Formula, Theory, Remark, Barrier height Φ_Bn [eV]
TiCu2Al on ZnO(000-1), ML-r2SCAN with HSE06 band edges, this method failed a lab check, 0.2
"YIn/Si (100) interface, with segregated Zn", ML-r2SCAN with HSE06 band edges, this method failed a lab check, 0.2
Eu/c-BN (001) interface, ML-r2SCAN with HSE06 band edges, this method failed a lab check, 3.3
TiPt3 on diamond(110), ML-r2SCAN with HSE06 band edges, this method failed a lab check, 4.3
ScZn/InAlAs2 (001) interface, ML-r2SCAN with HSE06 band edges, this method failed a lab check, 0.3
CaGe/c-BN (001) interface, ML-r2SCAN with HSE06 band edges, this method failed a lab check, 2.9
MgAu on diamond(110), ML-r2SCAN with HSE06 band edges, this method failed a lab check, 4.1
Fe3Si/AlN (10-10) interface, ML-r2SCAN with HSE06 band edges, this method failed a lab check, 2.7
WB2 on GaAs(110), ML-r2SCAN with HSE06 band edges, this method failed a lab check, 0.4
Ti2In5 on c-BN(110), ML-r2SCAN with HSE06 band edges, this method failed a lab check, 2.8
Ti3Rh5/SiGe (100) interface, ML-r2SCAN with HSE06 band edges, this method failed a lab check, 0.7
PdSb2 on GaN(0001), ML-r2SCAN with HSE06 band edges, this method failed a lab check, 0.8
ScB12 on ZnTe(110), ML-r2SCAN with HSE06 band edges, this method failed a lab check, 0.9
Zr5Pb3/Si (100) interface, ML-r2SCAN with HSE06 band edges, this method failed a lab check, 0.3
Nb3Se4/Si (110) interface, ML-r2SCAN with HSE06 band edges, this method failed a lab check, 0.4
Ca5Sb3 on In2AsP(001), ML-r2SCAN with HSE06 band edges, this method failed a lab check, -0.3
WC on GaN(000-1), ML-r2SCAN with HSE06 band edges, this method failed a lab check, 0.5
CuS/SiGe (100) interface, ML-r2SCAN with HSE06 band edges, this method failed a lab check, 0.6
TaPd3/InGaAs2 (110) interface, ML-r2SCAN with HSE06 band edges, this method failed a lab check, 0.0
Pd3Sn/β-Ga2O3 (-201) interface, ML-r2SCAN with HSE06 band edges, this method failed a lab check, 1.0
Tl on Ge(001), ML-r2SCAN with HSE06 band edges, this method failed a lab check, 0.7
TaCr2/GaSb (110) interface, ML-r2SCAN with HSE06 band edges, this method failed a lab check, 0.3
W2B on Ge(110), ML-r2SCAN with HSE06 band edges, this method failed a lab check, 0.5
TaPd2/3C-SiC (110) interface, ML-r2SCAN with HSE06 band edges, this method failed a lab check, 0.6